At the ML-DFT (r2SCAN) level, LiZnBeAlS4 (Pc) shows a static k value of 7.
According to ML-r²SCAN+rVV10 with HSE06 band edges, an interstitial H atom in CaBi2O4 (No. 43) (growth conditions giving the lowest defect formation energy) (remark: further charges may be stable) has an E_form (EF at midgap) of 0.1 eV.
According to ML-DFT (r2SCAN), rhodium dissolved at low concentration in fcc Zn has a dissolution energy from the elemental solute of -1.1 eV.
According to ML-DFT (r2SCAN), AsSrF5 (No. 1) has a compression modulus of 33 GPa.